Estimates for ideal, clean interfaces

crystal; functional; work per unit area to separate the interface into two free surfaces [J/m²]
TaNi₂(001)/IrGe₄(101̄1); estimated r2SCAN+rVV10; 3.45
MnBi(101̄0)/Ir₃Ge₇(100); estimated r2SCAN+rVV10; 1.45